## CdBr2(0001) [P63mc] [4H polytype]/RbErS2(0001) [R-3m] heterostructure
ML-r²SCAN+rVV10 with HSE06 band edges results
remark: 4f levels left out
VBO (CdBr2 − RbErS2): -3.74 eV

## AlInAs2(001) [P-4m2] [zincblende (100)]/Zn3Mo2O9(001) [P21/m] heterostructure
ML-r²SCAN+rVV10 with HSE06 band edges results
VBO (AlInAs2 − Zn3Mo2O9): 2.68 eV